Estimates, from a fitted model

Columns: ML-estimated volume per atom [Å³]; ML-estimated enthalpy of formation [eV/atom]
NbNiB2 (space group Pnma): 9.7, -0.65
orthorhombic RbEr2Ag3Se5 (rubidium erbium silver selenide) (space group Cmcm): 25, -1.24
RbBiSb6S11: 26, -0.40
VMgH5O6: 9.4, -1.70
PrHfSi: 23, -0.70
SmNbS4 (samarium niobium sulfide): 22, -1.58
K3Mg2O4 (potassium magnesium oxide): 16.0, -2.13
Sr2Cr1.35Re0.65O6 (strontium chromium rhenium oxide): 11.8, -2.66
Cs4GeO4: 24, -1.87
Yb5Ge2Sb6: 27, -0.79
Cu9Ge2 (copper germanide): 12.3, -0.03
orthorhombic Al2Si2Pb2S9 (space group Pbcn): 23, -0.93
TlSbSeS: 27, -0.33
CoSbMo2O8: 13.4, -1.76
K2Fe2La2Te7 (potassium iron lanthanum telluride): 34, -1.07
Ag16C3N2O14Se4Sr3: 16.1, -0.86
MgBa7Si4O16: 15.2, -3.35
BrSn3Y5: 27, -1.05
cubic Ca0.97Eu0.03 intermetallic (space group Im-3m): 44, -0.03
SrAgN (strontium silver nitride): 19.7, -0.40
GaLi3P3NO9: 11.4, -2.41
CsNdGeS4: 28, -1.52
YNbPb2O6: 14.5, -2.48
CoRu5 intermetallic: 13.2, 0.03